Estimated by a model fitted to DFT

{"compound": "monoclinic HfO2", "space_group": "P21/c", "system": "Ti replacing a Hf atom beside Ni substituting for Hf", "method": "ML-predicted HSE06", "remark": "shallow levels aren't counted", "E(0/-1) − E_VBM [eV]": 1.55}
{"compound": "4H-SiC", "system": "S_C–V_C complex carrying total charge 0", "method": "ML-estimated r2SCAN", "diffusion barrier [eV]": 4.03}
{"compound": "C", "space_group": "Fd-3m", "system": "Ti on C's site next to interstitial C", "method": "ML-HSE06", "remark": "shallow levels aren't counted", "ε(0/-1) above the valence band maximum [eV]": 3.39}
{"compound": "diamond cubic Si", "space_group": "Fd-3m", "system": "Fe interstitial beside a Bi_Si substitution", "method": "estimated HSE06", "binding energy (positive if they attract) (Bi_Si(+1) + Fe_i(0) → Bi_Si–Fe_i(+1)) [eV]": 0.03}
{"compound": "HfZrO4", "space_group": "Pc", "system": "Na substituting for Hf with interstitial H as its nearest neighbour, an ordered alloy", "method": "estimated HSE06", "remark": "shallow levels aren't counted", "+2/+1 thermodynamic level (from VBM) [eV]": 0.55}
{"compound": "zinc-blende ZnSe", "system": "single B atom replacing Zn paired with substitutional Al on the Zn site at nearest-neighbour distance", "method": "ML-HSE06", "remark": "shallow levels aren't counted", "+2/0 transition level relative to the CBM (downward) [eV]": 0.39}
{"compound": "anatase TiO2", "system": "nearest-neighbor pair of chlorine at an oxygen site and chlorine at an oxygen site", "method": "surrogate HSE06", "remark": "shallow levels aren't counted", "position of the +4/+2 level above the VBM [eV]": 1.16}
{"compound": "monoclinic ZrO2", "system": "C_O substitution next to a missing zirconium atom", "method": "ML-HSE06", "remark": "shallow levels aren't counted", "E(-1/-2) − E_VBM [eV]": 4}
{"compound": "α-Al2O3", "system": "nearest-neighbor pair of substitutional Fe on the Al sublattice and Cl replacing an O atom", "method": "surrogate HSE06", "E_B (neutral) [eV]": 4.89}
{"compound": "quartz (SiO2)", "space_group": "P3221", "system": "oxygen interstitial beside interstitial sodium", "method": "surrogate HSE06", "complex binding energy, Na_i(+1) + O_i(-2) → Na_i–O_i(-1) [eV]": 2.9}
{"compound": "bixbyite In2O3", "space_group": "Ia-3", "system": "Sc on the In sublattice next to one As atom in place of a host In atom", "method": "surrogate HSE06", "remark": "shallow levels aren't counted", "location of ε(+2/0) above the valence band edge [eV]": 2.31}
{"compound": "β-Ga2O3", "system": "Mo_Ga-N_O complex", "method": "surrogate HSE06", "remark": "shallow levels aren't counted", "transition level for +4/+2 relative to the VBM [eV]": 0.5}
{"compound": "InGaZnO4", "space_group": "P2/m", "system": "B in place of one Ga atom next to a V_O vacancy, an ordered alloy", "method": "ML-estimated HSE06", "binding energy (positive if they attract) (B_Ga(0) + v_O(+2) → B_Ga–v_O(+2)) [eV]": 0.92}
{"compound": "Si3N4", "space_group": "P63/m", "system": "Ta_i carrying total charge +1, β-phase", "method": "ML-predicted HSE06", "hopping barrier for long-range diffusion [eV]": 0.98}
{"compound": "wurtzite GaN", "system": "complex of a N interstitial and a Ni_i interstitial", "method": "estimated HSE06", "remark": "shallow levels aren't counted", "location of ε(+3/+2) above the valence band edge [eV]": 0.06}
{"compound": "bulk hexagonal BN", "system": "Se_N-H_i pair", "method": "ML-HSE06", "Fermi-level-dependent binding energy at the valence band's top [eV]": -0.97}